Estimated by a model fitted to DFT

Cmc21 Si2N2O(100) on Ima2 Ca2Ga2O5(010)
functional: ML-estimated r2SCAN+rVV10
work of separation: 3.65 J/m²

body-centered tetragonal In(110)/orthorhombic BiInO3(010)
functional: ML-estimated r2SCAN+rVV10
remark: this method failed a lab check: work of separation
work of separation: 0.88 J/m²